Estimates, from a fitted model

# ML-estimated average atomic volume [Å³]; ML-estimated Debye characteristic temperature [K]
Ta4Te12I 29.7 152
Rb2TlVO4 20.1 190
Eu5Mg6Si9 21.9 333
CsTi0.41W1.59O6 15.35 297
FeSrMg 27.2 225
Pb2BaB(PB4)2 13.06 464
Cs6Ho21Te34F 35.9 159
Sr0.27Pb0.73Se 29.2 187
KInSiTe4 35.5 141
BaIrF 21.2 193
RbAlV2Ag2O8 14.21 334
Co8RhSe8 16.29 290
SrBAg0.6K0.4S3 22.6 248
Mg4O7As6 15.76 376
monoclinic Rb4Li5Ga3O9 [C2/c, #15] 13.91 372
CuNiP2Pt2O11 11.35 386